According to ML-r2SCAN+U and HSE06, FeTaWO6 (space group P42nm, tetragonal) has a highest thickness coupling coefficient k_t² of 0.20 %.
According to ML-r2SCAN+U and HSE06, Mn3Cr2Sb2NO13 (space group P1, triclinic) has a highest thickness coupling coefficient k_t² of 1.27 %.
At the ML-r2SCAN+rVV10 and r2SCAN level, SrAg2TiSe3S (space group P1, triclinic) shows a highest thickness coupling coefficient k_t² of 1.77 %.
At the ML-r2SCAN+rVV10 and r2SCAN level, MgAlSbTe (space group R3m, rhombohedral) shows a highest thickness coupling coefficient k_t² of 0.13 %.
At the ML-r2SCAN+U and HSE06 level, Y2ScVO6 (space group R3, rhombohedral) shows a highest thickness coupling coefficient k_t² of 4.62 %.
At the ML-DFT (r2SCAN) level, Na2BeSi2O6 (space group R3, rhombohedral) shows a highest thickness coupling coefficient k_t² of 1.32 %.
At the ML-DFT (r2SCAN) level, Ti3Pt4Sb4 (space group I-42m, tetragonal) shows a highest thickness coupling coefficient k_t² of 0.29 %.
According to ML-DFT (r2SCAN), CaAs2N4 (space group Cc, monoclinic) has a highest thickness coupling coefficient k_t² of 16.64 %.